At the ML-r2SCAN+rVV10 level, Rb3Zn2Te3As2 [P21/m] (at 300 K) shows a median group velocity of heat-carrying phonons of 1.34 km s⁻¹.
At the ML-r2SCAN+rVV10 level, CsCeCuN3 [#63] shows a transverse speed of sound of 2.19 km s⁻¹.
According to ML-DFT (r2SCAN), ScSn5CS6 [#10] has an intensity reflection coefficient at 450 nm of 38.9 %.
According to ML-DFT (r2SCAN), Ir3AuZn4 [P4/mmm] has a Poisson's coefficient ν of 0.342.
According to ML-DFT (r2SCAN), V3SnAs2 [#63] has a DOS(EF) of 0.455 per eV per atom.
According to ML-DFT (r2SCAN), Sr2Au3Mg [#69] has a worst-axis resistivity scaling figure of merit ρ0 × λ of 19.8 ×10⁻¹⁶ Ω m².
At the ML-r2SCAN+rVV10 and r2SCAN level, CsScP2Se6 [P312] shows an electron polaron binding energy of 56 meV.
According to ML-r2SCAN+U, CoNiPt2O6 [#65] has a vibrational Helmholtz free energy at 600 K of -27 meV atom⁻¹.
At the ML-r2SCAN+U level, SbMnO3 [#148] shows a formation energy per atom including spin-orbit coupling of -1.65 eV/atom.
At the ML-r2SCAN+rVV10 level, Rb2SeI2Br4 [I4/m] shows a c-axis electron effective mass of 0.230 m0.
At the ML-DFT (r2SCAN) level, La2Ag3 [#139] shows a root mean square (RMS) electron velocity on the Fermi surface of 4.27 ×10⁵ m/s.
At the ML-DFT (r2SCAN) level, Ag3WO3F3 [#146] shows an electron polaron binding energy of 112 meV.